Estimates, from a fitted model

# ML-estimated ΔH_f [eV/atom]; ML-estimated volume per atom [Å³]
ReNO4F4 | -1.35 13.9
Rb2TeS4 (C2/m) | -0.72 30
SMoO5 | -1.60 14.2
NaRh3I10 | -0.45 33
NaMg2Te4 | -0.78 31
NdBi3 | -0.62 30
NiAg2SnS4 (I-42m) | -0.37 22
Cd(ScF4)2 | -3.74 12.4